Estimates from a network trained on simulations for possibly hypothetical materials (not calculations).

Calculations on monoclinic Sb3PS6 (space group No. 11) with ML-r²SCAN+rVV10 shifted to the HSE06 gap yield a refractive index n (λ → ∞) of 3.13.
Calculations on triclinic C10H12SrO8 (space group No. 2) with ML-r²SCAN+rVV10 shifted to the HSE06 gap yield a refractive index n (λ → ∞) of 1.63.
With ML-r²SCAN+U shifted to the HSE06 gap, we obtain for hexagonal RbGe2V3O9 (space group No. 194) a refractive index n (λ → ∞) of 1.85.
Calculations on cubic Li4Be3(PO4)3Cl (space group No. 218) with ML-r²SCAN shifted to the HSE06 gap yield a refractive index n (λ → ∞) of 1.552.
Calculations on orthorhombic BaCd3InBiS7 (space group No. 62) with ML-r²SCAN shifted to the HSE06 gap+SOC yield a refractive index n (λ → ∞) of 2.69.
Calculations on monoclinic N19H16Te (space group No. 9) with ML-r²SCAN+rVV10 shifted to the HSE06 gap yield a refractive index n (λ → ∞) of 1.82.
With ML-r²SCAN shifted to the HSE06 gap, we obtain for tetragonal Li5NdSnW4O18 (space group No. 88) a refractive index n (λ → ∞) of 1.92.
With ML-r²SCAN shifted to the HSE06 gap, we obtain for CaTiO3 (space group Imma) a refractive index n (λ → ∞) of 2.23.
Calculations on rhombohedral Ba3Ta2O8 (space group No. 166) with ML-r²SCAN shifted to the HSE06 gap yield a refractive index n (λ → ∞) of 1.87.
With ML-r²SCAN+rVV10 shifted to the HSE06 gap, we obtain for Ba2Sb2S5 (space group Ima2) a refractive index n (λ → ∞) of 2.81.
With ML-r²SCAN+rVV10 shifted to the HSE06 gap, we obtain for monoclinic Gd3In3SnTe10 (space group No. 5) a refractive index n (λ → ∞) of 3.19.
Calculations on tetragonal MgThPN (space group No. 129) with ML-r²SCAN shifted to the HSE06 gap yield a refractive index n (λ → ∞) of 2.99.
With ML-r²SCAN+rVV10 shifted to the HSE06 gap, we obtain for monoclinic Zr2H7N5O4 (space group No. 14) a refractive index n (λ → ∞) of 1.88.
Calculations on monoclinic FrNaGa2GeCl8 (space group No. 11) with ML-r²SCAN+rVV10 shifted to the HSE06 gap yield a refractive index n (λ → ∞) of 1.77.
Calculations on monoclinic Rb2GeSbICl8 (space group No. 15) with ML-r²SCAN+rVV10 shifted to the HSE06 gap yield a refractive index n (λ → ∞) of 1.94.
Calculations on SrSbO2Br (space group Cmcm) with ML-r²SCAN shifted to the HSE06 gap yield a refractive index n (λ → ∞) of 2.01.
With ML-r²SCAN shifted to the HSE06 gap, we obtain for rhombohedral Rb8V6GaO19 (space group No. 166) a refractive index n (λ → ∞) of 1.83.
With ML-r²SCAN+rVV10 shifted to the HSE06 gap, we obtain for monoclinic K3Th2UP6 (space group No. 12) a refractive index n (λ → ∞) of 2.93.
With ML-r²SCAN shifted to the HSE06 gap, we obtain for cubic Tl2AgCuF6 (space group No. 225) a refractive index n (λ → ∞) of 2.29.
With ML-r²SCAN+U shifted to the HSE06 gap, we obtain for tetragonal BaZn2V2O8 (space group No. 142) a refractive index n (λ → ∞) of 2.05.
Calculations on monoclinic NiGeSe3 (space group No. 12) with ML-r²SCAN+rVV10 shifted to the HSE06 gap yield a refractive index n (λ → ∞) of 2.97.
Calculations on monoclinic BaSrTiF6 (space group No. 13) with ML-r²SCAN+U+rVV10 shifted to the HSE06 gap yield a refractive index n (λ → ∞) of 1.547.
Calculations on triclinic B9H13NO3 (space group No. 2) with ML-r²SCAN+rVV10 shifted to the HSE06 gap yield a refractive index n (λ → ∞) of 1.66.
Calculations on Ba2MgIrO6 (space group I4/m) with ML-r²SCAN shifted to the HSE06 gap yield a refractive index n (λ → ∞) of 2.45.